compound & space group & system & functional & remark & result \\
\hline
Ni2P on Si(111) & - & - & ML-r²SCAN & - & interface energy 0.3 J/m² \\
Zn4SbP3 & P21 & (001) surface & ML-r²SCAN+rVV10 & - & ionization potential 4.7 eV \\
GaAs (001)/MnCu2Al interface & - & - & ML-r²SCAN with HSE06 band edges & this method failed a lab check & electron barrier 0.6 eV \\
YGaI & P-3m1 & (10-11) surface & ML-r²SCAN+D4 & - & work function 3.8 eV \\
a-HfO2 with a crystalline HfN overlayer & - & - & ML-r²SCAN & a learned potential made the glass & unrelaxed work of separation 2.8 J/m² \\
a-In2O3-MgO-HfO2-SnO2 (molar ratio 26.6:39.2:19:15.2) & - & - & ML-r²SCAN+rVV10 & a learned potential made the glass & density 6.4 g/cm³ \\
NiGeO3 & R-3, rhombohedral & Ni(i) defect & ML-HSE06 & further charges may be stable & transition level above valence band (+1/0) 3.9 eV \\
MFM-300(V(IV)) (C16H6O10V2) & - & - & ML-r²SCAN+rVV10 & - & electron effective mass 5 m_e \\
Pnma NiSi(001) on I4/mmm Pt2Si(101) & - & - & ML-r²SCAN+rVV10 & this method failed a lab check & work of separation 2.9 J/m² \\
MgF2 (100)–Ag (001) interface & - & - & ML-r²SCAN+rVV10 with HSE06 band edges & - & electron barrier 2.2 eV \\
Hf-terminated SrHfO3 (010)–Ir (111) interface & - & - & ML-r²SCAN+rVV10 with HSE06 band edges & - & electron barrier 3.1 eV \\
a-SiO2-GeO2-Na2O-B2O3 (molar ratio 58.3:27.4:10.3:4) & - & - & ML-r²SCAN & a learned potential made the glass & static dielectric constant 5.2 \\
C11H10Cl4N2Mn & P-1, triclinic & - & ML-r²SCAN+rVV10 & - & electron effective mass 7 m_e \\
Ba2Au5Ga2 & R3 & - & ML-r²SCAN & - & plasma frequency 2.9 eV \\
SrMn(AsO3)2 & R-3, rhombohedral & at T = 300 K & ML-r²SCAN+U & - & isotopically pure lattice thermal conductivity 2.2 W/(m K) \\
CaO (110)–Tl (0001) interface & - & - & ML-r²SCAN+rVV10 with HSE06 band edges & - & electron barrier 2.0 eV \\
WZrSe4 & P-6m2, hexagonal & at T = 300 K & ML-r²SCAN+rVV10 & - & isotopically pure lattice thermal conductivity 23 W/(m K) \\
FrRbS & R-3m, rhombohedral & interstitial sulfur (S(i)) diffusion, path: the easiest & ML-HSE06 on a learned potential's paths & - & migration barrier 0.7 eV \\
HfGe2 & I41/amd, tetragonal & (110)-oriented surface & ML-r²SCAN & - & surface energy 1.2 J/m2 \\
WNiCu2 & Pmc21, orthorhombic & (010)-oriented surface & ML-r²SCAN & - & work function 4.7 eV \\
ordered Mg0.125Zn0.875Te & P3m1, trigonal & Mg(i) defect & ML-HSE06 & further charges may be stable & transition level above valence band (+1/0) 1.9 eV \\
BaPuU2Cl2O8 & Cmcm, orthorhombic & - & ML-PBE0 & - & estimated band gap 3.7 eV \\
BiHf2N2 & I4/mmm, tetragonal & interstitial nitrogen (N(i)) diffusion, path: the easiest & ML-r²SCAN on a learned potential's paths & - & migration barrier 0.7 eV \\
monolayer GaS on As(01-12) & - & - & ML-r²SCAN+rVV10 & - & unrelaxed work of separation 0.3 J/m² \\